Predictions of a model fitted to DFT for possibly hypothetical materials (not calculations).

ML-HSE06 with spin–orbit coupling run on interface of Zn0.625Mg0.375S0.9375Te0.0625 with GaAs1−xSbx (x = 0.1875), pseudomorphic on GaP(001) (remark: this method failed a lab check) finished: band offset VBM(Zn0.625Mg0.375S0.9375Te0.0625) − VBM(GaAs0.8125Sb0.1875) = -1.83 eV